ML estimates for known or invented materials (not first-principles results).

We ran ML-r²SCAN+rVV10 on a-Al0.4Ta0.21Bi0.2Zr0.19Ox (remark: a learned potential made the glass) and found that its E-modulus is 104 GPa.

When amorphous Zr25S59Se16 is calculated with ML-r²SCAN+rVV10 (remark: a learned potential made the glass), the E-modulus is 36 GPa.

When amorphous Al78Hf11Si11 oxide is calculated with ML-r²SCAN+rVV10 (remark: a learned potential made the glass), the E-modulus is 148 GPa.

We ran ML-r²SCAN+rVV10 on a-Mg0.58Si0.42Ox (remark: a learned potential made the glass) and found that its E-modulus is 103 GPa.

When a-Te0.47Ge0.45Se0.08 is calculated with ML-r²SCAN+rVV10 (remark: a learned potential made the glass), the E-modulus is 27 GPa.

We ran ML-r²SCAN+rVV10 on a-Y0.45Nb0.28Ti0.14Zr0.13Ox (remark: a learned potential made the glass) and found that its E-modulus is 112 GPa.

When amorphous Ge14Se81Pb5 is calculated with ML-r²SCAN+rVV10 (remark: a learned potential made the glass), the E-modulus is 14 GPa.

When Co0.74Hf0.17Y0.09 metallic glass is calculated with ML-r2SCAN (remark: a learned potential made the glass; the modulus is about 15% above a fully relaxed glass's), the E-modulus is 117 GPa.

When Ni0.78Ta0.2Pb0.02 metallic glass is calculated with ML-r2SCAN (remark: a learned potential made the glass; the modulus is about 15% above a fully relaxed glass's), the E-modulus is 135 GPa.

We ran ML-r²SCAN+rVV10 on a-Zr0.74Al0.16Ti0.1Ox (remark: a learned potential made the glass) and found that its E-modulus is 141 GPa.

When amorphous indium tin gallium oxide (Sn/(In+Sn+Ga) = 0.32, Ga/(In+Sn+Ga) = 0.24) is calculated with ML-r²SCAN+rVV10 (remark: a learned potential made the glass), the E-modulus is 117 GPa.

We ran ML-r²SCAN+rVV10 on amorphous Zn56Hf37Ti7 oxide (remark: a learned potential made the glass) and found that its E-modulus is 113 GPa.

We ran ML-r²SCAN+rVV10 on a-Al0.58Ta0.32Hf0.1Ox (remark: a learned potential made the glass) and found that its E-modulus is 131 GPa.

We ran ML-r²SCAN+rVV10 on a-Si0.47Hf0.34Al0.19Ox (remark: a learned potential made the glass) and found that its E-modulus is 93 GPa.

When amorphous Zr55Ti21Hf19Ta5 oxide is calculated with ML-r²SCAN+rVV10 (remark: a learned potential made the glass), the E-modulus is 136 GPa.

When amorphous B74Si15Zn5Na6 oxide is calculated with ML-r²SCAN+rVV10 (remark: a learned potential made the glass), the E-modulus is 35 GPa.

We ran ML-r²SCAN+rVV10 on amorphous Zr81B12Si7 oxynitride with 32% N (remark: a learned potential made the glass) and found that its E-modulus is 139 GPa.

When a-Sb0.58Se0.3Ge0.12 is calculated with ML-r²SCAN+rVV10 (remark: a learned potential made the glass), the E-modulus is 29 GPa.

We ran ML-r2SCAN on amorphous Ge41Fe31P28 (remark: a learned potential made the glass; the modulus is about 15% above a fully relaxed glass's) and found that its E-modulus is 103 GPa.

We ran ML-r²SCAN+rVV10 on amorphous tin indium gallium oxide (In/(Sn+In+Ga) = 0.22, Ga/(Sn+In+Ga) = 0.16) (remark: a learned potential made the glass) and found that its E-modulus is 125 GPa.

We ran ML-r²SCAN+rVV10 on a-BH (atomic ratio B:H = 96:4, 3.389 g/cc) (remark: a learned potential made the glass) and found that its E-modulus is 672 GPa.

When a-As0.63Se0.37 is calculated with ML-r²SCAN+rVV10 (remark: a learned potential made the glass), the E-modulus is 18 GPa.

When a-Al0.8Nb0.2Ox is calculated with ML-r²SCAN+rVV10 (remark: a learned potential made the glass), the E-modulus is 145 GPa.

When a-ScBiOx (Sc:Bi = 62:38) is calculated with ML-r²SCAN+rVV10 (remark: a learned potential made the glass), the E-modulus is 87 GPa.

We ran ML-r²SCAN+rVV10 on amorphous Al65P20Sc15 oxide (remark: a learned potential made the glass) and found that its E-modulus is 117 GPa.

We ran ML-r2SCAN on amorphous Zr72Nb16Ta12 (remark: a learned potential made the glass; the modulus is about 15% above a fully relaxed glass's) and found that its E-modulus is 69 GPa.

We ran ML-r²SCAN+rVV10 on amorphous Sn52In33Hf15 oxide (remark: a learned potential made the glass) and found that its E-modulus is 125 GPa.

We ran ML-r²SCAN+rVV10 on a-ZrHfTiOx (Zr:Hf:Ti = 67:18:15) (remark: a learned potential made the glass) and found that its E-modulus is 140 GPa.

When amorphous Sr61Si31Ba8 oxide is calculated with ML-r²SCAN+rVV10 (remark: a learned potential made the glass), the E-modulus is 59 GPa.

When amorphous silicon boron oxynitride (Si0.58B0.42O0.933N0.572) is calculated with ML-r²SCAN+rVV10 (remark: a learned potential made the glass), the E-modulus is 94 GPa.

We ran ML-r2SCAN on a-P0.42Al0.24Fe0.2Cr0.14 (remark: a learned potential made the glass; the modulus is about 15% above a fully relaxed glass's) and found that its E-modulus is 130 GPa.

We ran ML-r²SCAN+rVV10 on a-S0.35As0.32Ge0.28Ga0.05 (remark: a learned potential made the glass) and found that its E-modulus is 36 GPa.